Estimates for ideal, clean interfaces

## I41md NbAs(101) on R-3m RbDyO2(0001)
ML-r2SCAN+rVV10 results
remark: this method failed a lab check: work of separation
interface separation energy: 0.5 J m⁻²